# Surrogate-model predictions for possibly hypothetical materials (not calculations)

Q: What does ML-r2SCAN shifted to the HSE06 gap give for CsGaH4 in Pnma?
A: The E_onset (direct absorption, α = 1/μm) is 6.27 eV.